Properties predicted by machine learning for known or invented materials (not calculations)

ML-r2SCAN+U run on Cs6ScGe2W3O13 (space group C2/c) finished: ΘD = 229 K
ML-r2SCAN run on CaCu2 (space group Imma) finished: ΘD = 293 K